Note: every value here is a machine-learned estimate of the named method's result; none was calculated or measured. Some random noise has been added.

For reference, the ML-HSE interstitial trapping energy (energy before capture minus energy after, neutral charge states throughout) for interstitial vanadium added to a cluster of four Zn substituted next to a vacancy in diamond cubic Si (Fd-3m) is 2.4 eV.
Within the ML-HSE approximation, the Eb (neutral defects, positive means attraction) for an interstitial Cl atom paired with a substitutional Cl dopant in cubic diamond (C) takes the value about 4.8 eV.
Within ML-r²SCAN, the dopant segregation energy (best interface site relative to the semiconductor interior, negative if the interface is preferred) for the scandium interstitial sitting between the IrGe film and the Si(111) surface (remark: an idealized interface) comes to -3.7 eV.
Question: For the (Sb(Se) + W(i)) complex in zinc monoselenide, what is the pairing energy (positive = bound) for neutral defects in ML-HSE? Answer: 2.7 eV.
[ML-r²SCAN] The interface segregation energy (referenced to the dopant inside the semiconductor, negative if the best interface site attracts it) for a substitutional antimony atom at the buried interface of CaGe-covered Ge(001) (remark: an idealized interface) is -1.6 eV.
The ML-r2SCAN+rVV10 number for the relaxed work of separation (cost per unit area of detaching the film, with the impurity on the more favourable face) of CuZn(110) on MgO(110) with sulfur at 0.17 monolayer coverage trapped beneath the film (remark: this method failed a lab check: a work of adhesion's change between two substrates) is 1.5 J/m2.
With ML-r²SCAN, the dopant segregation energy for interstitial gold at an interface site in the CaO/Si(001) stack (remark: an idealized interface; a learned potential made the glass) is about -1.2 eV.
Question: For the CuZn(110)/Ni2B(101) boundary decorated with 7.3 atoms of hydrogen per square nanometre (remark: not checked against measurements), what is the impurity-modified work of separation in ML-r²SCAN? Answer: about 2.40 J/m2.
The ML-HSE functional places the cluster binding energy (isolated neutral vacancy and dopants minus the neutral cluster) for a cluster of one S and one Al substituted next to a vacancy in Si-I at 4.2 eV.
Q: What is the ML-r²SCAN impurity-modified work of separation for the TiAl(101)/Al-terminated Ti2AlN(0001) boundary decorated with 12.1 atoms/nm² of zirconium (remark: not checked against measurements)? A: about 3.08 J/m2.
For a $\mathrm{Sc_{i}}$-$\mathrm{Co_{i}}$ pair in alpha-Al$_{2}$O$_{3}$, the E$_{b}$ (energy released on pairing) for neutral defects expected from ML-HSE is 1.38 eV.
For the minimum segregation energy (interface minus semiconductor interior, at the most favourable site) for the Nb3Sn (relaxed from COD 1523423)/Si(110) interface with copper at an interstitial site (remark: an idealized interface), the ML-r²SCAN value is -2.2 eV.
The ML-HSE prediction for the total neutral-cluster binding energy of a vacancy with one S and one Sn on neighbouring lattice sites in diamond-cubic germanium is 2.6 eV.
Property: interstitial detachment energy (cost of moving the added interstitial far from the cluster, all species neutral); system: a dopant-vacancy complex of composition Ga2V in diamond-cubic germanium after capturing an extra carbon atom between lattice sites; ML-HSE value: 5.4 eV.
